Surrogate-model predictions

fcc Al(111)/hexagonal LiO(10-10) / surrogate r2SCAN+rVV10 (remark: this method failed a lab check: work of separation) / work of separation: 0.8 J/m²
Cmcm SrSn(111) on R-3 CaSnO3(10-14) / surrogate r2SCAN+rVV10 (remark: this method failed a lab check: work of separation) / work of separation: 1.1 J/m²